Estimated by a model fitted to DFT

[ML-predicted HSE06] beta-silicon nitride, Na–Ga complex (NaSi–GaSi) (remark: shallow levels aren't counted): transition level above valence band (-2/-3) = 2.63 eV
[ML-HSE06] zircon-type hafnium orthosilicate, O–Te complex (Oᵢ–Te_O) (remark: shallow levels aren't counted): transition level above valence band (-2/-4) = 7.22 eV
[ML-predicted HSE06] monoclinic hafnia, Ca–B complex (CaHf–BHf) (remark: shallow levels aren't counted): transition level above valence band (0/-1) = 0.93 eV
[ML-predicted HSE06] zinc blende silicon carbide, C–K complex (Cᵢ–K_Si) (remark: shallow levels aren't counted): transition level above valence band (+1/0) = 0.84 eV
[ML-estimated HSE06] c-indium(III) oxide, Mg–B complex (MgIn–BIn) (remark: shallow levels aren't counted): transition level above valence band (+2/+1) = 0.33 eV
[ML-HSE06] zircon (ZrSiO₄), Li–C complex (LiZr–CO) (remark: shallow levels aren't counted): transition level above valence band (+2/+1) = 2.14 eV
[ML-HSE06] diamond (carbon), Sc–Be complex (ScC–BeC) (remark: shallow levels aren't counted): transition level above valence band (+1/0) = 0.75 eV
[ML-HSE06] hexagonal lanthana, F–As complex (Fᵢ–As_O) (remark: shallow levels aren't counted): transition level above valence band (+5/+4) = 0.63 eV
[surrogate HSE06] IGZO (P2/m), Na–Al complex (NaGa–AlGa), ordered mixed crystal (remark: shallow levels aren't counted): transition level above valence band (0/-1) = 0.75 eV
[estimated HSE06] α-quartz SiO2 (P3221), interstitial F next to interstitial Li (remark: shallow levels aren't counted): transition level above valence band (+1/0) = 0.77 eV
[ML-HSE06] HZO (Pc), Zn–N complex (ZnHf–NO), ordered mixed crystal (remark: shallow levels aren't counted): transition level above valence band (+2/+1) = 1.85 eV
[ML-HSE06] zinc-blende AlAs (F-43m), Zn on Al's site next to a vacancy of Al (remark: shallow levels aren't counted): transition level above valence band (-3/-4) = 1.98 eV